A fitted model's guesses for real and hypothetical materials

With ML-r²SCAN+rVV10, we obtain for amorphous Mg75Al25 oxynitride with 19% N (remark: a learned potential made the glass) an E_form of -2.53 eV/atom.

Calculations on amorphous Si–O (91 at.% Si and 9 at.% O, 2.376 g/cc) with ML-r²SCAN+rVV10 (remark: a learned potential made the glass) yield an E_form of -0.11 eV/atom.